Estimated by a model fitted to DFT

Within surrogate r2SCAN+rVV10, Zn(0001) on AlF3(10−10) (rhombohedral trifluoride structure) (remark: this method failed a lab check: a work of adhesion's change between two substrates) is found to have a work of separation of 0.2 J m⁻².

bcc W (110) grown on B2 ErMg (100) was studied in surrogate r2SCAN+rVV10, where its work of separation equals 3.26 J m⁻².

Within surrogate r2SCAN+rVV10, Rh (111) on Al$_2$SiO$_5$ (001) (andalusite structure) (remark: this method failed a lab check: a work of adhesion's change between two substrates) is found to have a work of separation of 1.05 J m⁻².

Fm-3m Rb2S(110) on P42/mnm MgF2(100) was studied in surrogate r2SCAN+rVV10, where its work of separation equals 0.57 J m⁻².